bilayer NbBeBr2 by ML-r2SCAN+rVV10 (remark: this method failed a lab check) -> ideal work of separation 0.244 J m-2
interface between ZrZn2 and AlGaN2 (000-1) by ML-r2SCAN with HSE06 band edges (remark: this method failed a lab check) -> Ec − EF at the interface 1.84 eV
GeHRuO3 (#9), at 300 K by ML-r2SCAN+rVV10 -> lattice thermal conductivity κ_pure of isotopically pure material 17.9 W/m·K
calcium hexaboride-type YB6 (111) covered by TiAl (101) by ML-r2SCAN+rVV10 (remark: this method failed a lab check) -> work of separation W_sep 2.68 J m-2
Mg3Zn7 (P63/mmc), (10-12) surface by ML-r²SCAN -> specific surface energy 0.93 J m-2
MnSi3/a-ZrO2 gate stack by ML-r²SCAN (remark: a learned potential made the glass) -> ideal work of separation with unrelaxed surfaces 1.74 J m-2
Na3Sm3GeP6S20 (#14) by ML-r²SCAN -> formation energy from the elements -1.03 eV per atom
GaC5NH5I3 (#5) by ML-r2SCAN+rVV10 -> bulk modulus B0 10.3 GPa
SrCrGa (#12), (20-1) face by ML-r²SCAN -> work function φ 2.59 eV
SrZn(CO3)2 (#167) by ML-HSE -> formation energy from the elements -1.90 eV per atom
Si31Ge9Te47Se13 glass by ML-r2SCAN+D3 (remark: a learned potential made the glass) -> formation energy per atom -0.04 eV per atom
LiCuInGaTe4 (I-4) by ML-r2SCAN+rVV10 -> mh* 0.61 m_e
Ca2Ag2HfSe5 (#12) by ML-r²SCAN -> electron effective mass 0.45 m_e
57ZnO–39.4SiO2–3.6Ta2O5 glass (mol%) by ML-r²SCAN (remark: a learned potential made the glass) -> ε(0) 9.1
C5H9GdN2O8 (C2221) by ML-r2SCAN+rVV10 -> mh* 6.2 m_e
ScZr2N4 (#122), neutral vacancy on the nitrogen sublattice, N-rich by ML-r²SCAN -> E_f -0.78 eV
junction between KTaO3 and Ba0.5Sr0.5TiO3 on a (001) KTaO3 substrate by an ML model of a dielectric-dependent hybrid with spin–orbit coupling (remark: this method failed a lab check) -> valence band offset (KTaO3 relative to Ba0.5Sr0.5TiO3) -0.41 eV
In0.125Al0.625Ga0.25N/Al0.6875Ga0.3125N on GaN(10−10) by ML-HSE06 with spin–orbit coupling (remark: this method failed a lab check) -> conduction band offset (Al0.6875Ga0.3125N relative to In0.125Al0.625Ga0.25N) 0.44 eV
interface between Ti2Ga and AlN (0001) by ML-r2SCAN with HSE06 band edges (remark: this method failed a lab check) -> Ec − EF at the interface 2.54 eV
Cs2MgZn2Si2H12 (#166) by ML-HSE -> predicted energy gap 4.16 eV
a-Si0.6Ca0.4O1.6/AlGaAs2 insulator-semiconductor interface by ML-r2SCAN with hybrid band edges (remark: a learned potential made the glass; this method failed a lab check) -> electron barrier height 2.07 eV
35.4Al2O3–22Y2O3–42.5SiO2 glass (mol%) by ML-r²SCAN (remark: a learned potential made the glass) -> predicted band gap Eg including band-tail states 4.48 eV
junction between ZnS0.0625Te0.9375 and AlSb on a (001) CdSe substrate by ML-HSE06 with spin–orbit coupling (remark: this method failed a lab check) -> conduction band offset (AlSb relative to ZnS0.0625Te0.9375) 0.00 eV
CsHgI2 (P42/mmc) by ML-HSE -> predicted energy gap 0.26 eV